Rough figures, taken from calculations and perturbed at random.

For a Σ19(331) grain boundary in Ir with O in hole 1, the approximate r2SCAN (VASP, on a learned potential's structure, cutoff ev: 450, mesh ang: 32) E_seg per defect is -1.30 eV.
Approximate r2SCAN puts the (0/2−) transition level above the valence band for Al on Zr's site next to Sc on Hf's site in HfZrO4 (Pc, an ordered alloy) (remark: the host may rearrange around Al_Zr–Sc_Hf(0); Al_Zr–Sc_Hf can rearrange into a lower defect) at 0.7 eV.
At the approximate r2SCAN level, the ΔE_seg (In0.5Al0.5As bulk → interface) for Si replacing Al or In at the interface of In0.5Al0.5As grown on InP(001) (incorporated dose: 0.72x10^14 at/cm2) is about -0.2 eV.
With approximate r2SCAN, the free energy change per solute atom on segregation from the bulk to grain boundaries for Al with Sb in solid solution (400 K) is -0.74 eV.
Q: What is the approximate r2SCAN ΔE_seg (In0.5Ga0.5As bulk → interface) for Sb_As at the In0.5Al0.5As/In0.5Ga0.5As(001) interface (incorporated dose: 1.44x10^14 at/cm2)? A: about -0.1 eV.
The approximate HSE06+SOC prediction for the E_c(In0.8125Al0.1875As) - E_c(InAs) of the InAs–InxAl1−xAs (x = 0.8125) heterointerface, pseudomorphic on In0.8125Al0.1875As(001) is 0.19 eV.
For the (−/3−) transition level above the valence band for a silicon–fluorine defect pair (Si_Hf–F_i) in m-hafnium(IV) oxide (remark: some electrons of Si_Hf–F_i(-3) may be the host's own; Si_Hf–F_i can rearrange into a lower defect), the approximate HSE06 value is 6.12 eV.
Approximate r2SCAN | crystalline Ta3HfC4 on amorphous Al2O3 with 2 O/nm² between them (remark: a learned potential made the glass) | W_sep (unrelaxed) | 3.11 J m-2
